Approximate values: calculated results with some random noise added.

In the case of the In₀.₃₇₅Al₀.₆₂₅P–In₀.₀₆₂₅Ga₀.₉₃₇₅As heterointerface on GaAs(110), the barrier height for electrons going from the first layer to the second layer from approximate HSE06 with spin–orbit coupling is about -0.2 eV.
What does approximate HSE06 give for the metastable ε(+/0) − Ev of a defect pair of a P substitutional on Si and a P substitutional on Si in β-Si₃N₄ (P6₃/m)? about 2.05 eV.
Entry for vacancy-assisted diffusion of substitutional Au on Rh sites in fcc Rh (Fm-3m): approximate r2SCAN solute–vacancy binding energy Eb (Eb > 0 for attraction) = 0.3 eV.
In approximate HSE06 with spin–orbit coupling, the barrier height for holes going from the first layer to the second layer associated with the GaP₀.₆₂₅Sb₀.₃₇₅–In₀.₁₈₇₅Ga₀.₈₁₂₅As₀.₄₃₇₅P₀.₅₆₂₅ heterointerface on In₀.₄₃₇₅Al₀.₅₆₂₅P(001) is 0.5 eV.
Density functional theory with approximate HSE06 puts the barrier height for holes going from In₀.₅Al₀.₅P to In₀.₅Ga₀.₅P for the In₀.₅Al₀.₅P/In₀.₅Ga₀.₅P(001) heterojunction at -0.30 eV.
In the approximate PBE0 description of a defect pair of a F substitutional on O and an O monovacancy in monoclinic HfO₂ (P2₁/c), the ε(+/0) − Ev is about 5.42 eV.
Evaluating the binding energy (C(O) (q = +4) + Zn(Ga) (q = -1) → (C(O)–Zn(Ga)) (q = +3), isolated defects minus complex) for a defect pair of a C substitutional on O and a Zn substitutional on Ga in β-Ga₂O₃ with approximate PBE0 gives 2.35 eV.
The ε(0/2-) − Ev for a defect pair of a N substitutional on O and a Zr substitutional on La in hexagonal La₂O₃, according to approximate HSE06, is about 5.53 eV.
With approximate HSE06 (VASP, unrelaxed, k points: 2), the electron SBH shift for a-Ti₀.₅₀(Si,Ge)0.50/Si₀.₅Ge₀.₅ contact sample no. 3 with Al_Ge at film site no. 13 (8 Ti + 1 Si coordination) is about 0.16 eV.
Density functional theory with approximate r2SCAN+rVV10 with HSE06 band edges puts the barrier height for electrons going from the bottom layer to the top layer for a bilayer with MoS₂ on top of MgAl₂S₄ at -1.41 eV.
Q: What is the approximate r2SCAN+rVV10 with HSE06 band edges barrier height for holes going from the bottom layer to the top layer for a bilayer with Mo₀.₇₅W₀.₂₅S₂ on top of MoSi₂N₄ (remark: this method failed a lab check: barrier for holes)? A: about -0.25 eV.
The approximate HSE06 prediction for the binding energy (neutral defects, isolated defects minus complex) of a defect pair of a C substitutional on O and an In substitutional on Ga in beta-Ga₂O₃ is about -0.47 eV.
Within the approximate r2SCAN+rVV10 approximation, the W_sep for InGaP₂(100) [zincblende (110)]/Pb₃O₄(100) takes the value about 2.0 J m⁻².
Within approximate r2SCAN, the upper-bound estimate of the (0 1 0) in-plane migration energy barrier for interstitial Cr (Crᵢ) diffusion in polar orthorhombic HfO₂ (Pca2₁, q=+3, unpaired electrons: 3) comes to 3.4 eV.
Next is a-Dy₀.₈Ta₀.₂O₁.₇/GaN (remark: a learned potential made the glass; 4f levels left out), where approximate r2SCAN with hybrid band edges puts the valence-edge offset (barrier for holes) at about 1.19 eV.
Modelling silicon contacted by amorphous Ti₀.₅₀Si₀.₅₀ (sample 2) with Ga in place of Si at site 1 of plane 3 (4 neighboring Si atoms) with approximate HSE06 with spin–orbit coupling, one finds that the energy change on segregation from the bulk is -1.4 eV.
